Machine-learning estimates, not calculations

a Cu3Sn(001)/Ti(10-10) junction was studied in estimated r²SCAN+rVV10, where its work of separation per unit area equals 3.25 J m-2.
Within estimated r²SCAN+rVV10, an Al(100)/Sn(100) junction is found to have a work of separation per unit area of 1.27 J m-2.
Within estimated r²SCAN+rVV10, a Cu(100)/Na2S5(110) junction (remark: this method failed a lab check: work of separation) is found to have a work of separation per unit area of 1.51 J m-2.
Ru(0001) on W5Si3(101) (W5Si3 structure) was studied in estimated r²SCAN+rVV10 (remark: this method has passed no lab check, and failed one on pairs that react), where its interface separation energy equals 5.37 J m-2.
Within estimated r²SCAN+rVV10, a NiAl(110)/Pt2B(0001) junction is found to have a work of separation per unit area of 3.99 J m-2.
Within estimated r²SCAN+rVV10, a Cr3C2(100)/W2B(101) junction is found to have a work of separation per unit area of 5.71 J m-2.
a HfN(100)/Li3Sb(100) junction was studied in estimated r²SCAN+rVV10 (remark: this method failed a lab check: work of separation), where its work of separation per unit area equals 1.48 J m-2.
Within estimated r²SCAN+rVV10, Imma BaAg2(112) on Pbcn FeAl3Si2(001) is found to have a work of separation per unit area of 2.29 J m-2.